Values estimated by a neural network for possibly hypothetical materials (not simulated directly).

SiGe (Ge fraction 0.4375)–SiGe (Ge fraction 0.71875) heterointerface, pseudomorphic on Si0.9375Sn0.0625(001) by ML-HSE06 + spin-orbit coupling (remark: this method failed a lab check) → conduction band step from Si0.5625Ge0.4375 to Si0.28125Ge0.71875 0.1 eV
InAsS3 (Cmc21) by ML-r²SCAN+rVV10 (remark: without LO-TO splitting) → ω_max(Γ) 345 cm^-1
Ba5P4 (Cmce), neutral P vacancy, P-rich by ML-r²SCAN+rVV10 → E_form 2.5 eV
La6TcTe9O3 (P42/mbc) by ML-DFT-r2SCAN → modulus of rigidity (G) 25 GPa
Al2Ge7Se (I-4m2) by ML-DFT-HSE06 → estimated energy gap 0.7 eV
orthorhombic ScGe2 (021) contact on cubic ZnSe (110) by ML-r²SCAN+rVV10 with HSE06 band edges (remark: this method failed a lab check) → Ec − EF at the interface 0.8 eV
Al2Re2Si3As3Ir (R-3c) by ML-DFT-r2SCAN → clamped-ion permittivity ε∞ computed with the r2SCAN functional 20
V2ZnSrO7 (P21/c) by ML-DFT-r2SCAN → ε∞ 3.8
In2Ga6Co9Ni27Sb4 (R-3) by ML-DFT-r2SCAN → formation enthalpy -0.1 eV/atom
Fe3Si2Mo2Ru (Pmmn) by ML-DFT-r2SCAN → orientation-averaged linear expansion coefficient α(300 K) 8 ×10⁻⁶ K⁻¹
Hf2C (I41/amd) by ML-DFT-PBEsol → bulk modulus 169 GPa
CaTaF7 (calcium heptafluorotantalate) (P-62c) by ML-DFT-HSE06 → ε∞ 2.4
Cr2GdO6N (Pa-3) by ML-r²SCAN, with HSE06's ε∞ → static relative permittivity 9
AlGaNi2S5 (R3m) by ML-DFT-HSE06 → estimated energy gap 1.9 eV
Ta3Nb–amorphous HfO2 interface by ML-DFT-r2SCAN (remark: a learned potential made the glass; this method failed a lab check) → Φm,eff 3.7 eV
SiO2/HfO2 (amorphous, oxide dipole layer with Pa/Zr = 75/25) by ML-DFT-r2SCAN (remark: a learned potential made the glass; this method failed a lab check; the HfO2 is largely crystalline) → threshold voltage shift -0.16 V